Estimates, from a fitted model

For each compound: ML-estimated thermal conductivity [W/m·K]; ML-estimated volume per atom V₀ [Å³/atom]
Fe<sub>2.83</sub>S<sub>0.1</sub>O<sub>3.9</sub> | 5.4, 10.2
Pr<sub>3</sub>Zn<sub>4</sub>Sb<sub>12</sub>Rh<sub>4</sub> | 9, 23
EuRhSi<sub>2.94</sub>Ge<sub>0.06</sub> | 13, 17.6
ZnSnP<sub>1.86</sub>As<sub>0.14</sub> | 5.1, 23
Au<sub>11</sub>H<sub>2</sub>CCl<sub>11</sub> | 0.43, 23
CaFMgBiS<sub>3</sub> | 1.1, 21
Mg(MnSi)<sub>6</sub> | 6.9, 12.5
SmPtSb | 2.6, 24